# Approximate values from a learned model for real and hypothetical materials (not first-principles results)

Within ML-r²SCAN, In and Ir on each other's sites in IrIn3 (Pnma) (charge: 0) is found to have an energy required to interchange two atoms on nearby lattice sites of 2.50 eV. Within ML-r²SCAN, BaDyLu2Os4Re4 (F-43m, No. 216) is found to have a formation energy from the elements of -0.12 eV per atom. the BrC2HfSc2(11-22) surface (P6_3/mmc, No. 194) was studied in ML-r²SCAN, where its work function φ equals 3.11 eV. the ZnZr(01-12) surface (R-3m, No. 166) was studied in ML-r²SCAN, where its surface energy equals 1.78 J/m^2. the AgHg3Nd2(311) surface (Fmmm, No. 69) was studied in ML-RPBE, where its DFT-RPBE CO adsorption energy equals -0.86 eV. the Sc3SiSr2(011) surface (Immm, No. 71) was studied in ML-r²SCAN, where its surface energy equals 0.65 J/m^2. Ag2AlCoF9Mg (Imma, No. 74) was studied in ML-r2SCAN+U and HSE06, where its electronic contribution to the dielectric constant equals 2.28. Nb3O9Sc (P2_1, No. 4) was studied in ML-GW (G₀W₀@HSE06), where its predicted bandgap energy equals 5.05 eV. Within ML-r2SCAN+rVV10, amorphous 93ZnO-7HfO2 (mol%) (remark: a learned potential made the glass) is found to have a tensile modulus of 92 GPa. The (111) surface of Hf3AlC (Cmcm) was studied in ML-r2SCAN+rVV10, where its surface energy equals 2.46 J/m^2. Within ML-r2SCAN+rVV10 with HSE06 band edges, 1L PbI2/Pb(100) (remark: this method failed a lab check) is found to have a Schottky barrier height for electrons of -0.24 eV. As10La12Mo5Sc18 (P4/mmm, No. 123) was studied in ML-HSE06, where its predicted bandgap energy equals 0.00 eV. the interface between Re(0001) and scheelite-structured CaWO4(001) was studied in ML-r2SCAN+rVV10 with HSE06 band edges, where its Schottky barrier height for electrons equals 1.38 eV. Within ML-r2SCAN+rVV10 with HSE06 band edges, hexagonal AuSn(10-10)/cubic ZnS(110) (remark: this method failed a lab check) is found to have a Schottky barrier height for electrons of 1.60 eV. Within ML-HSE06, Sr on the Cl site in CdCl8Rb6 (Fm-3m, No. 225) (remark: further charges may be stable) is found to have an acceptor ionization energy (0/1-) of 4.70 eV. Within ML-r2SCAN+rVV10, Ca(001) on VSi2(11−21) (C40 structure) (remark: this method failed a lab check) is found to have an interface separation energy of 1.81 J/m^2. Ge3Yb2Zn (Fmmm, No. 69) was studied in ML-r²SCAN, where its G equals 42.3 GPa. Within ML-r2SCAN with HSE06 band edges, Sb vacancy in CdGeSbP (Cc) (in the growth that favours it most) (remark: further charges may be stable) is found to have a formation energy with the Fermi level at midgap of 1.58 eV. amorphous Si74Ge26 oxide was studied in ML-r2SCAN+rVV10 (remark: a learned potential made the glass), where its density (d) equals 2.60 g/cc. Within ML-r2SCAN with HSE06's shift, a-In43Ge13Te35S9 (remark: a learned potential made the glass; this method failed a lab check) is found to have a predicted Tauc gap energy ET of 0.39 eV. Zn(OH)F (zinc hydroxyfluoride) (Pnma, No. 62) was studied in ML-r²SCAN, where its static relative permittivity equals 8.0. Within ML-r2SCAN+U, Ca2Te8V3 (C2/m, No. 12) (remark: without LO-TO splitting) is found to have a top zone-centre optical mode of 246 cm-1. A neutral missing O atom in O6Rh3V (Cc, No. 9) (O-rich limit) was studied in ML-r²SCAN, where its defect formation enthalpy ΔHf equals 3.35 eV. Rh at infinite dilution in Ti (titanium) (P6_3/mmc, No. 194) was studied in ML-r²SCAN, where its heat of solution ΔH_sol from the pure element equals -0.89 eV. Within ML-HSE06+SOC, the interface of Mg0.3125Zn0.6875Se with In0.0625Ga0.9375As0.75P0.25, strained to GaAs (001) (remark: this method failed a lab check) is found to have an Ev(Zn0.6875Mg0.3125Se) - Ev(In0.0625Ga0.9375As0.75P0.25) of -1.07 eV. the ErPt2/c-BN(110) interface was studied in ML-r²SCAN, where its γ_int equals 3.35 J/m^2. Within ML-HSEsol, Ag4ZrSe4 (I-42m) is found to have a predicted bandgap energy of 2.05 eV. BaNi3Se4 (I-42m) was studied in ML-r2SCAN, from the Fermi surface, where its mean plasma energy ħω_p equals 1.64 eV. Cr4GaInRu2S12 (Pna2_1, No. 33) was studied in ML-r2SCAN+rVV10, where its predicted bandgap energy equals 0.73 eV. Au4BiSb (R-3m, No. 166) was studied in ML-r²SCAN (remark: without LO-TO splitting), where its top zone-centre optical mode equals 144 cm-1. Within ML-r2SCAN+rVV10, Cl20Fe3H22N2P4Sn16 (P-1, No. 2) is found to have a bulk elastic modulus of 15.4 GPa. A pair of Ca_Sn and Sn_Ca antisite defects in B4Ca2O12ScSn (P-1, No. 2) (charge: 0) was studied in ML-r2SCAN+U, where its energy required to interchange two atoms on nearby lattice sites equals 1.61 eV.